Estimated by a model fitted to DFT

Compound, Method, Work of separation per unit area [J m-2]
Pt(111)/Li(100) interface, ML-predicted r2SCAN+rVV10, 3.54
Fd-3m C(111) on Ibam SiSe2(100), ML-predicted r2SCAN+rVV10, 1.35